{"compound": "CuOZr6", "space_group": "P-1", "system": "(-111) slab", "method": "ML-r2SCAN", "surface energy [J m⁻²]": 1.74}
{"compound": "BaCuS3Tm", "space_group": "Cmcm", "system": "(131) slab", "method": "ML-r2SCAN", "surface energy [J m⁻²]": 0.59}